Estimates for ideal, clean interfaces

Q: What does estimated r²SCAN+rVV10 give for rhombohedral Ti2O3 (01-12) covered by hexagonal BaAg5 (11-21)?
A: The separation work is 1.15 J m⁻².

Q: What does estimated r²SCAN+rVV10 give for monoclinic MnPS3 (001) covered by rhombohedral PdCoO2 (0001) (remark: this method failed a lab check: work of separation)?
A: The separation work is 2.19 J m⁻².